Predictions of a model fitted to DFT for possibly hypothetical materials (not first-principles results).

Crystal, Symmetry, Functional, Result
MoAl, P4/nmm, ML-r2SCAN, elastic constant (C66) 131.5 GPa
O6 Pa1 Ra2 Tl1, C2/m, ML-HSE06, predicted least direct gap with spin-orbit coupling 3.80 eV
Pd4 Ru1, R-3m, ML-r²SCAN+rVV10, magnetisation 0.078 T
Mg2 Nb1 Pt1, P4/mmm, ML-r2SCAN, interband ε2 (1 eV) 36.4